Surrogate-model predictions

estimated r²SCAN+rVV10 run on rhombohedral NaYS₂(101̄4) grown on tetragonal ZnSnP₂(110) finished: work of separation = 0.6 J/m²
estimated r²SCAN+rVV10 run on bcc K(111) grown on body-centered tetragonal In(101) finished: work of separation = 0.7 J/m²
estimated r²SCAN+rVV10 run on R32 Ni3Se2(10-11) on P-3m1 PtS2(0001) (remark: this method failed a lab check: work of separation) finished: work of separation = 0.7 J/m²
estimated r²SCAN+rVV10 run on orthorhombic Pd₇Se₄(010) grown on β-YSF(0001) (remark: this method failed a lab check: work of separation) finished: work of separation = 0.5 J/m²
estimated r²SCAN+rVV10 run on hexagonal Zn(0001) grown on monoclinic Zn₂V₂O₇(110) (remark: this method failed a lab check: work of separation) finished: work of separation = 0.6 J/m²
estimated r²SCAN+rVV10 run on R-3m Bi(0001) on P4/mmm NbIr(100) finished: work of separation = 2.4 J/m²
estimated r²SCAN+rVV10 run on CuZn(110) on TiSi2(001) (C54 structure) (remark: this method has passed no lab check, and failed one on pairs that react) finished: work of separation = 2.8 J/m²
estimated r²SCAN+rVV10 run on cubic LaZn(110) grown on orthorhombic RbO(001) (remark: this method failed a lab check: work of separation) finished: work of separation = 0.2 J/m²
estimated r²SCAN+rVV10 run on cubic GaP(100) grown on orthorhombic Bi₂SiO₅(110) finished: work of separation = 1.4 J/m²
estimated r²SCAN+rVV10 run on cubic Nb₃Sn(100) grown on cubic V₃Si(100) finished: work of separation = 4.1 J/m²
estimated r²SCAN+rVV10 run on fcc Cu(111) grown on tetragonal Ni₃P(110) finished: work of separation = 3.1 J/m²
estimated r²SCAN+rVV10 run on tetragonal Mo₅Si₃(110) grown on hexagonal Na₃P(0001) (remark: this method failed a lab check: work of separation) finished: work of separation = 1.2 J/m²
estimated r²SCAN+rVV10 run on SiO₂(001) (I4̄2d) grown on monoclinic ScNbO₄(111̄) finished: work of separation = 1.9 J/m²
estimated r²SCAN+rVV10 run on C15 ScNi₂(111) grown on hexagonal NbAu₂(101̄0) finished: work of separation = 4.5 J/m²
estimated r²SCAN+rVV10 run on trigonal NiTe₂(0001) grown on orthorhombic PbCl₂(001) (remark: this method failed a lab check: work of separation) finished: work of separation = 0.3 J/m²
estimated r²SCAN+rVV10 run on cubic ScPt(110) grown on cubic TiIr₃(100) finished: work of separation = 4.2 J/m²